# A fitted model's guesses for known or invented materials

[ML-r2SCAN with HSE06 band edges] InPO₄ (I4₁/amd, tetragonal), In self-interstitial, in the growth limit that most favours this defect (remark: further charges may be stable): formation energy with the Fermi level at midgap = 2.37 eV